Estimates for ideal, clean interfaces

When TmOI (001) with a Ti5Si3 (10-10) overlayer is calculated with ML-predicted r2SCAN+rVV10 (remark: this method failed a lab check: work of separation), the interfacial work of separation is 0.9 J/m².